Estimates, from a fitted model

# ML-estimated band gap energy [electronvolts]
Mg0.8Zn0.2O = 6.04
Li0.06S0.94 = 2.55
La2Ga0.9Al0.1N3 = 2.34
MnAg2O2 = 1.36
Li3Cr4In3S12 = 1.49
BaZnS2 = 3.40
Ba2SO5 [#62] = 5.66
Cd0.94Zn0.06Te = 1.54
Pt0.6P0.4Sb2 = 0.12
K2.55Cs0.45TbSi3H2O10 [#62] = 6.17
Rb3Ni3Pd2Cl13 = 1.90
SrDy3CoO7 = 2.14
RbYO2 = 5.58
Co(ClO3)2 = 4.61
Gd0.78Y0.22AlS3 [#62] = 2.99
La3InCuSe7 = 1.82
AsTeI = 1.28
Sb2Se1.4S1.6 = 1.40
Cr1.7HgPt0.3S4 [Fd-3m] = 1.14
K3Ni6BiS12 = 0.69
CoP2W3S2O11 = 2.10
Cs2AgBi0.04Sb0.96Br6 = 2.14
Bi12.98Sb0.02S17Br3 = 1.19
RbCdP3O6 [#14] = 4.88